According to ML-r2SCAN with HSE06 band edges, the Nᵢ defect in Ca₂NbN₃ (C2/c) (remark: further charges may be stable) has a (0/-1) acceptor level above the valence band of 1.6 eV.
According to ML-HSE, the Y_{O} defect in Y₂CrGaCoMoO₁₂ (P1̄) (remark: further charges may be stable) has a (0/-1) acceptor level above the valence band of 2.8 eV.
At the ML-HSE level, the Pd_{Te} defect in AcPdTeO₆ (P3̄1c) (remark: further charges may be stable) shows a (0/-1) acceptor level above the valence band of 0.8 eV.
At the ML-r2SCAN+rVV10 with HSE06 band edges level, the Re_{Cu} defect in RbCuS₂ (Cmcm) (remark: further charges may be stable) shows a (0/-1) acceptor level above the valence band of 1.7 eV.
According to ML-r2SCAN with HSE06 band edges, a vanadium-for-Er substitution in ErSb₂O₄Cl (P4/mmm) (remark: further charges may be stable; 4f levels left out) has a (0/-1) acceptor level above the valence band of 1.9 eV.
At the ML-r2SCAN+rVV10 with HSE06 band edges level, the Mg_{Ga} defect in gallium(III) sulfide (Cc) (remark: further charges may be stable) shows a (0/-1) acceptor level above the valence band of 0.8 eV.
At the ML-r2SCAN with HSE06 band edges level, the Li_{Ca} defect in calcium cyanamide (R3̄m) (remark: further charges may be stable) shows a (0/-1) acceptor level above the valence band of 0.9 eV.
At the ML-HSE level, the La_{Cu} defect in lanthanum copper oxyselenide (P4/nmm) (remark: further charges may be stable) shows a (0/-1) acceptor level above the valence band of 2.1 eV.
According to ML-r2SCAN+rVV10 with HSE06 band edges, the Lu_{Sn} defect in Cd₇SnP₁₆ (P1) (remark: further charges may be stable) has a (0/-1) acceptor level above the valence band of 0.2 eV.
According to ML-HSE, the Hᵢ defect in YSc₂In₃Se₆ (C2/m) (remark: further charges may be stable) has a (0/-1) acceptor level above the valence band of 0.0 eV.
At the ML-HSE level, the C_{As} defect in LiSr₃GaAs₂S₂ (P2/m) (remark: further charges may be stable) shows a (0/-1) acceptor level above the valence band of 0.6 eV.
According to ML-DD-RSH-CAM, Cd on Se's site in Y2CdSe4 (Pnma) (remark: further charges may be stable) has a (0/-1) acceptor level above the valence band of 3.0 eV.
At the ML-DD-RSH-CAM level, the V_{As} defect in Ca₃In₂As₄ (Pnnm) (remark: further charges may be stable) shows a (0/-1) acceptor level above the valence band of 0.8 eV.
At the ML-HSE level, the K_{Ba} defect in BaLaAuTeSe₂ (Cmcm) (remark: further charges may be stable) shows a (0/-1) acceptor level above the valence band of 0.0 eV.
At the ML-HSE level, the Cu_{Zn} defect in trirutile zinc antimonate (remark: further charges may be stable) shows a (0/-1) acceptor level above the valence band of 3.0 eV.
At the ML-r2SCAN+rVV10 with HSE06 band edges level, the Li_{Zn} defect in zinc telluride (F4̄3m) (remark: further charges may be stable) shows a (0/-1) acceptor level above the valence band of 0.1 eV.
According to ML-r2SCAN+rVV10 with HSE06 band edges, U on Hf's site in HfS2 (P-3m1) (remark: further charges may be stable) has a (0/-1) acceptor level above the valence band of 1.2 eV.
At the ML-DD-RSH-CAM level, the Al_{Ti} defect in ordered Hf₀.₇₅Ti₀.₂₅O₂ (P1̄) (remark: further charges may be stable) shows a (0/-1) acceptor level above the valence band of 1.8 eV.
According to ML-HSE, the Mg_{In} defect in ordered In₀.₅Ga₀.₅N (Pmc2₁) (remark: further charges may be stable) has a (0/-1) acceptor level above the valence band of 0.1 eV.
At the ML-HSE level, Ga on Ge's site in CdGeAs2 (I-42d) (remark: further charges may be stable) shows a (0/-1) acceptor level above the valence band of 0.0 eV.
According to ML-DD-RSH-CAM, the Li_{Zn} defect in zinc tin phosphide (I4̄2d) (remark: further charges may be stable) has a (0/-1) acceptor level above the valence band of 0.0 eV.
According to ML-r2SCAN with HSE06 band edges, the Snᵢ defect in Zr₂SnGeO₈ (Cmmm) (remark: further charges may be stable) has a (0/-1) acceptor level above the valence band of 3.7 eV.
At the ML-r2SCAN with HSE06 band edges level, Zn vacancy in NaLiZn2Ga2Si6S6 (C2/m) (remark: further charges may be stable) shows a (0/-1) acceptor level above the valence band of 0.2 eV.
According to ML-r2SCAN with HSE06 band edges, F on O's site in Mg8AlGa7Fe8O32 (Imma) (remark: further charges may be stable) has a (0/-1) acceptor level above the valence band of 3.6 eV.
At the ML-r2SCAN with HSE06 band edges level, the Se_{Si} defect in Mg₂SiSe₄ (Pnma) (remark: further charges may be stable) shows a (0/-1) acceptor level above the valence band of 1.8 eV.
According to ML-DD-RSH-CAM, the N_{S} defect in BaZnSnS₄ (Fdd2) (remark: further charges may be stable) has a (0/-1) acceptor level above the valence band of 1.8 eV.
At the ML-r2SCAN with HSE06 band edges level, the N_{O} defect in scheelite-type calcium selenate (remark: further charges may be stable) shows a (0/-1) acceptor level above the valence band of 3.0 eV.
At the ML-r2SCAN+rVV10 with HSE06 band edges level, the Si_{S} defect in RbDyS₂ (R3̄m) (remark: further charges may be stable; 4f levels left out) shows a (0/-1) acceptor level above the valence band of 2.1 eV.
At the ML-HSE level, the V_{Ag} defect in Ce₃AgSiS₇ (P6₃) (remark: further charges may be stable) shows a (0/-1) acceptor level above the valence band of 0.6 eV.
According to ML-DD-RSH-CAM, the Agᵢ defect in AgZnAsO₄ (P2₁/c) (remark: further charges may be stable) has a (0/-1) acceptor level above the valence band of 4.4 eV.
According to ML-HSE, the N_{O} defect in niobium(V) oxide (Pnma) (remark: further charges may be stable) has a (0/-1) acceptor level above the valence band of 1.7 eV.